README: all listed values are machine-learned estimates of what the stated method would give and should not be cited as calculations or measurements. Some random noise has been added.

Here the complex binding energy for neutral defects (energy released on pairing) for La on Si's site next to interstitial Mn in zinc-blende SiGe (F-43m, an ordered alloy) is given by surrogate hybrid DFT (HSE06) as 2.0 eV.
For the pairing energy for neutral pair from neutral constituents (positive if bound) for the (Ni_Ge–Cu_i) defect complex in α-germanium, the surrogate hybrid DFT (HSE06) value is 1.7 eV.
What does surrogate hybrid DFT (HSE06) give for the pairing energy (positive means attraction) for neutral defects of a Nb–Au defect pair (NbGe–AuGe) in diamond-cubic germanium? 1.09 eV.
Turning to interstitial silver added to the dopant-decorated vacancy SV in Si (remark: all defects neutral), the surrogate hybrid DFT (HSE06) interstitial trapping energy amounts to about 4.2 eV.
In this work, the interstitial-to-cluster binding energy for the defect in elemental silicon made by adding the Na_i defect to the vacancy-dopant cluster SbV (remark: all defects neutral) at the surrogate hybrid DFT (HSE06) level is about 2.12 eV.
For the strontium–chlorine complex (Sr_{Ge}–Cl_{i}) in α-germanium, we find the surrogate hybrid DFT (HSE06) E_bind for neutral defects (positive means attraction) to be about 1.8 eV.
The table lists the surrogate hybrid DFT (HSE06) binding energy (neutral pair from neutral constituents, positive means attraction) for the Li_i-Sc_i complex in diamond cubic Si as 0.74 eV.
When one ruthenium atom in an interstitial position trapped by a single In2V defect in Si is treated with surrogate hybrid DFT (HSE06), the trap binding energy (last interstitial only, all species neutral, positive if trapped) is 2.4 eV.
We consider the Cr<sub>Si</sub>–Ru<sub>Ge</sub> complex in zincblende SiGe (alloy in an ordered configuration), for which the surrogate hybrid DFT (HSE06) pair binding energy (neutral pair from neutral constituents, positive = bound) is 1.2 eV.
We report the surrogate hybrid DFT (HSE06) binding energy (positive if they attract) (between neutral defects) for Br on Ge's site next to Li on Ge's site in zinc-blende SiGe (F-43m, an ordered alloy) as 3.2 eV.
Within the surrogate hybrid DFT (HSE06) approximation, the overall binding energy for a vacancy with two N and one Ga on neighbouring lattice sites in diamond cubic Si (Fd-3m) (remark: all defects neutral) takes the value about 6.2 eV.
Estimated complex binding energy (neutral pair from neutral constituents, > 0 is attractive) for the Co_Ge–Sb_Si pair in zinc-blende Si0.5Ge0.5 (F-43m, ordered alloy structure) (surrogate hybrid DFT (HSE06)): 1.62 eV.
Based on surrogate hybrid DFT (HSE06), the association energy (positive means attraction) for neutral pair from neutral constituents for Ge on Si's site next to interstitial Ag in diamond cubic Si (Fd-3m) is estimated at 0.0 eV.
The value we adopt for the surrogate hybrid DFT (HSE06) cluster binding energy (isolated neutral vacancy and dopants minus the neutral cluster) of a single InAsV defect in diamond cubic Si is 4.0 eV.
[surrogate hybrid DFT (HSE06)] The incremental interstitial binding energy for the dopant-decorated vacancy Ga4V in Si-I after capturing silver at an interstitial site (remark: all defects neutral) is 2.9 eV.
